A fitted model's guesses for real and hypothetical materials

crystal & space group & system & theory & defect formation energy [eV] \\
\hline
Mg1 Na2 O6 Pb2 & No. 12 & point defect Vac_O⁰, μ_O at the O-rich limit & ML-r2SCAN meta-GGA & 2.28 \\